Crystal & Symmetry & Method & Result \\
\hline
TlTmSe₂ (thallium thulium selenide) & No. 166 & ML-r2SCAN+rVV10 & vibrational Helmholtz energy A_vib at 200 K -22 meV atom⁻¹ \\
PbCu₂Te₃ (lead copper telluride) & No. 44 & ML-r2SCAN meta-GGA & ρ_0 × λ 23 ×10⁻¹⁶ Ω m² \\
SrCeN₂ (strontium cerium nitride) & No. 141 & ML-r2SCAN meta-GGA & mean atomic volume 17 Å³ per atom \\
Ag3Cu3Al8 & Immm & ML-r2SCAN meta-GGA & DOS at E_F 0.22 per eV per atom \\
K₂NaCrO₄ (potassium sodium chromium oxide) & No. 82 & ML-r2SCAN+U & predicted minimum direct energy gap 0.9 eV \\
O₃Sc₄ & No. 166 & ML-r2SCAN meta-GGA & interband ε_2 averaged over 800–2500 nm 29 \\
MgNi₂Ga intermetallic & No. 194 & ML-r2SCAN meta-GGA & reflectivity at 633 nm 60 % \\
In₄BaTe₂ (indium barium telluride) & No. 12 & ML-r2SCAN+rVV10 & reflectivity at the dip 45 % \\